Estimated by a model fitted to DFT

Q: What does surrogate HSE06 give for a nearest-neighbor pair of a N_i interstitial and Zn at an Al site in wurtzite AlN?
A: The pair binding energy (Zn_Al(-1) + N_i(-3) → Zn_Al–N_i(-4)) is -1.28 eV.

Task: estimate the ML-predicted HSE06 result for the Li_Ge-Li_i complex in rutile GeO2.
Answer: pair binding energy at total charge -1 1.75 eV

Q: What does ML-predicted HSE06 give for the Br_O-C_O pair in rutile TiO2?
A: The binding energy (positive if they attract) (Br_O(+1) + C_O(0) → Br_O–C_O(+1)) is 0.35 eV.

Task: estimate the ML-estimated HSE06 result for F occupying one N site adjacent to substitutional Sc on the B site in cubic BN.
Answer: E_B (neutral) 1.93 eV

Task: estimate the estimated HSE06 result for a complex of Mn replacing a Hf atom and S on the O site in monoclinic HfO2.
Answer: binding energy at E_F = the host's own trapped hole's level 0.08 eV

Task: estimate the ML-HSE06 result for Ag substituting for Sn and Ta substituting for Sn on neighbouring sites in rutile SnO2.
Answer: charge-conserving binding energy for Ag_Sn(-3) + Ta_Sn(+1) → Ag_Sn–Ta_Sn(-2) 1.76 eV

Q: What does surrogate HSE06 give for Si occupying one O site with Si at a site normally held by Cu as its nearest neighbour in cuprite Cu2O?
A: The binding energy of the neutral pair is 0.71 eV.

Q: What does ML-HSE06 give for interstitial Co next to interstitial H in silicon?
A: The binding energy (positive if they attract) (Co_i(+1) + H_i(+1) → Co_i–H_i(+2)) is -0.2 eV.

Task: estimate the ML-estimated HSE06 result for the C_i defect and the H interstitial side by side in monoclinic ZrO2.
Answer: binding energy of the neutral pair 2.52 eV

Task: estimate the estimated HSE06 result for a vacancy of Ca next to interstitial C in CaF2 [Fm-3m].
Answer: binding energy with the Fermi level at mid-gap 2.81 eV

Q: What does ML-estimated HSE06 give for Na on Si's site next to Ti on Si's site in 4H-SiC?
A: The fixed-charge binding energy (q = -1) is 0.31 eV.

Task: estimate the ML-estimated HSE06 result for the Ti_Ga substitutional defect adjacent to Mg at a site normally held by Zn in InGaZnO4 [P2/m] (an ordered alloy).
Answer: binding energy (positive if they attract) (Mg_Zn(0) + Ti_Ga(+1) → Mg_Zn–Ti_Ga(+1)) 0.05 eV

Q: What does ML-estimated HSE06 give for the nearest-neighbour pair of one Ca atom in place of a host Ti atom and the F interstitial in tetragonal SrTiO3?
A: The binding energy of the -3 complex is 0.29 eV.

Q: What does estimated HSE06 give for a complex of Lu at a Ga site and N replacing an As atom in zinc-blende GaAs?
A: The energy released by the reaction Lu_Ga(0) + N_As(0) → Lu_Ga–N_As(0) is 0.62 eV.

Q: What does estimated HSE06 give for the Na_Cd-Be_i complex in zinc-blende CdTe?
A: The binding energy of the neutral pair is 2.36 eV.

Task: estimate the surrogate HSE06 result for the Be_Al-Co_i pair in corundum (Al2O3).
Answer: binding energy (Fermi level at the conduction band's bottom) 0.22 eV